Surrogate-model predictions

Calculations on 413 MAX phase AlTi₄N₃(0001) on monoclinic BiVO₄(11-1) with estimated r²SCAN+rVV10 (remark: this method failed a lab check: work of separation) yield an interfacial work of separation of 3.6 J m⁻².
Calculations on monoclinic CoGe(100) on rhombohedral NaHF₂(11-20) with estimated r²SCAN+rVV10 (remark: this method failed a lab check: work of separation) yield an interfacial work of separation of 0.4 J m⁻².
Calculations on trigonal Ta₂C(0001) on cubic HfW₂(111) with estimated r²SCAN+rVV10 yield an interfacial work of separation of 6.8 J m⁻².
With estimated r²SCAN+rVV10, we obtain for rhombohedral Ti₈C₅(01-12) on B2 TiRe(100) an interfacial work of separation of 6.4 J m⁻².
With estimated r²SCAN+rVV10, we obtain for tetragonal MnAl(201) on rhombohedral MgCN₂(01-12) (remark: this method failed a lab check: work of separation) an interfacial work of separation of 0.6 J m⁻².
Calculations on γ′-Cu₃Al(100) on C40 NbGe₂(0001) with estimated r²SCAN+rVV10 yield an interfacial work of separation of 3 J m⁻².
Calculations on pyrochlore Bi₂Ir₂O₇(100) on rock-salt InTe(100) with estimated r²SCAN+rVV10 yield an interfacial work of separation of 1.4 J m⁻².
With estimated r²SCAN+rVV10, we obtain for β-Mo₂N(001) on hexagonal TaS₂(0001) an interfacial work of separation of 2.1 J m⁻².
With estimated r²SCAN+rVV10, we obtain for Cmcm ScGe(001) on Pm-3n Nb3Sn(111) an interfacial work of separation of 2.8 J m⁻².
Calculations on RuAl(110) bonded to Al-terminated V₂AlC(0001) with estimated r²SCAN+rVV10 (remark: this method has passed no lab check, and failed one on pairs that react) yield an interfacial work of separation of 4 J m⁻².
Calculations on Pb(111) on CoSi2(111) (fluorite structure) with estimated r²SCAN+rVV10 (remark: this method has passed no lab check, and failed one on pairs that react) yield an interfacial work of separation of 1.7 J m⁻².
Calculations on rhombohedral As(0001) on rhombohedral NiTiO₃(0001) with estimated r²SCAN+rVV10 (remark: this method failed a lab check: work of separation) yield an interfacial work of separation of 0.7 J m⁻².
With estimated r²SCAN+rVV10, we obtain for Cmcm NiB(111) on I41/amd Mo2N(001) an interfacial work of separation of 3.4 J m⁻².
With estimated r²SCAN+rVV10, we obtain for In(101) bonded to BaSO₄(100) (remark: this method failed a lab check: a work of adhesion's change between two substrates) an interfacial work of separation of 0.4 J m⁻².
Calculations on cubic LuPd(111) on hexagonal Co(10-10) with estimated r²SCAN+rVV10 yield an interfacial work of separation of 3.4 J m⁻².
Calculations on tetragonal BiOBr(001) on cubic Cu₃NbSe₄(100) with estimated r²SCAN+rVV10 yield an interfacial work of separation of 0.5 J m⁻².
With estimated r²SCAN+rVV10, we obtain for Im-3m Ta(100) on Pbca ZnAs(100) (remark: this method failed a lab check: work of separation) an interfacial work of separation of 3.3 J m⁻².
Calculations on cubic BaNbO₃(100) on bcc Na(110) with estimated r²SCAN+rVV10 yield an interfacial work of separation of 0.7 J m⁻².
Calculations on tetragonal TaO₂(110) on tetragonal CoPt(001) with estimated r²SCAN+rVV10 yield an interfacial work of separation of 2.5 J m⁻².
With estimated r²SCAN+rVV10, we obtain for orthorhombic OsP₂(101) on rhombohedral B₆As(10-11) an interfacial work of separation of 2.9 J m⁻².
With estimated r²SCAN+rVV10, we obtain for Tl(0001) bonded to LaInO₃(001) (remark: this method failed a lab check: a work of adhesion's change between two substrates) an interfacial work of separation of 0.7 J m⁻².
Calculations on SnSe(100) (Pnma) on rhombohedral RbYS₂(0001) with estimated r²SCAN+rVV10 yield an interfacial work of separation of 0.2 J m⁻².
Calculations on cubic SrF₂(110) on tetragonal NaMgAs(101) with estimated r²SCAN+rVV10 yield an interfacial work of separation of 0.9 J m⁻².
Calculations on wurtz-stannite Cu₂ZnSiS₄(110) on tetragonal YPO₄(110) with estimated r²SCAN+rVV10 yield an interfacial work of separation of 0.7 J m⁻².
With estimated r²SCAN+rVV10, we obtain for hexagonal NiSb(0001) on cubic LaTe(100) an interfacial work of separation of 2.1 J m⁻².
Calculations on orthorhombic BaAg₂(011) on tetragonal AuI(001) with estimated r²SCAN+rVV10 (remark: this method failed a lab check: work of separation) yield an interfacial work of separation of 0.7 J m⁻².
With estimated r²SCAN+rVV10, we obtain for α-V₂C(010) on cubic Ge(110) (remark: this method failed a lab check: work of separation) an interfacial work of separation of 3.3 J m⁻².
Calculations on Fm-3m Co2MnGa(100) on R-3m Bi(0001) with estimated r²SCAN+rVV10 yield an interfacial work of separation of 1.6 J m⁻².
Calculations on orthorhombic ZrGe₂(010) on orthorhombic Pd₇Se₄(010) with estimated r²SCAN+rVV10 yield an interfacial work of separation of 2.7 J m⁻².
Calculations on α-Ga(111) on cubic LaMg(100) with estimated r²SCAN+rVV10 yield an interfacial work of separation of 2.7 J m⁻².
With estimated r²SCAN+rVV10, we obtain for Fm-3m Co(100) on R-3m Sr2NI(10-14) (remark: this method failed a lab check: work of separation) an interfacial work of separation of 0.8 J m⁻².
Calculations on cubic RuAl(111) on orthorhombic Ag₂BaSnSe₄(010) with estimated r²SCAN+rVV10 (remark: this method failed a lab check: work of separation) yield an interfacial work of separation of 2.6 J m⁻².